Calculated results with some random noise added

Crystal	Space group	System	Theory	Remark	Result
4H-SiC	P63mc	Si_C–N_i center	approximate HSE06	Si_C–N_i(+3) can rearrange into a lower defect; Si_C–N_i can rearrange into a lower defect	transition level ε(+3/+1) measured from the VBM 1.39 eV
monoclinic HfO2	P21/c	N on O's site next to Si on Hf's site	approximate HSE06	-	transition level ε(+2/-1) measured from the VBM 2.24 eV